These calculated values have been blurred a little, so none is exact

polar orthorhombic hafnium(IV) oxide, F diffusing interstitially, -1 charge state / approximate r2SCAN / migration energy (E_m) parallel to [1 0 0] 1.13 eV
hexagonal boron nitride, Li diffusing interstitially, +1 charge state / approximate HSE06 / migration energy barrier E_m parallel to the (0 0 1) plane 0.61 eV
monoclinic zirconium(IV) oxide, As diffusing interstitially, -1 charge state / approximate r2SCAN / migration energy barrier E_m parallel to the (1 0 0) plane 1.77 eV
BeO [P63mc], Si migration by the interstitial mechanism, wurtzite, charge +4 / approximate HSE06 (remark: In r2SCAN another form that isn't compact lies up to 0.5 eV below the one that the barrier counts from) / migration energy barrier E_m parallel to the (0 0 1) plane 2.48 eV
orthorhombic nickel monosilicide, C diffusing interstitially / approximate r2SCAN / migration energy (E_m) parallel to [1 0 0] 1.23 eV
elemental ruthenium, vacancy-mediated In diffusion on the Ru sublattice / approximate r2SCAN / 3D migration barrier 2.32 eV
rhombohedral lanthanum aluminium oxide, Cr diffusing interstitially, +2 charge state, unpaired electrons: 4 / approximate HSE06 / 3D migration barrier 1.91 eV
rhombohedral yttrium oxide fluoride, Zn diffusing interstitially, +2 charge state / approximate HSE06 / migration energy barrier E_m parallel to the (0 0 1) plane 2.27 eV
rutile tin(IV) oxide, Be diffusing interstitially, +2 charge state / approximate r2SCAN / migration energy (E_m) parallel to [0 0 1] 0.6 eV
α-quartz silicon(IV) oxide, Al diffusing interstitially, +3 charge state / approximate r2SCAN / migration energy (E_m) parallel to [0 0 1] 0.31 eV
ordered crystalline indium gallium zinc oxide, He diffusing interstitially, neutral / approximate r2SCAN / migration energy (E_m) parallel to [0 1 0] 1.61 eV
gallium mononitride, Br diffusing interstitially, -1 charge state / approximate HSE06 / 3D migration barrier 0.56 eV